Estimates, from a fitted model

Properties of NiAu₄
ML-estimated elastic stiffness c_12: 150 GPa

Properties of Mn₂.₉₄Ge₀.₇Si₀.₃
ML-estimated elastic stiffness c_12: 51 GPa